Machine-learning estimates, not calculations

Crystal  System  Method  Remark  Result
monoclinic HfO2  substitutional Si on the Hf sublattice paired with an extra, interstitial Ni atom  ML-HSE06  shallow levels aren't counted  transition level above valence band (+1/0) 3.21 eV
Hf0.5Zr0.5O2 in hafnia's polar orthorhombic form, with Hf and Zr in alternate (001) planes  single Cd atom replacing Hf immediately neighbouring one C atom in place of a host O atom  ML-predicted HSE06  shallow levels aren't counted  transition level above valence band (0/-2) 3.62 eV
corundum (Al2O3)  Ag at a site normally held by Al immediately neighbouring Cl substituting for O  surrogate HSE06  shallow levels aren't counted  transition level above valence band (+2/+1) 0.16 eV
4H-SiC  Si_C-Cr_i pair  ML-HSE06  shallow levels aren't counted  E(+2/+1) − E_VBM 1.41 eV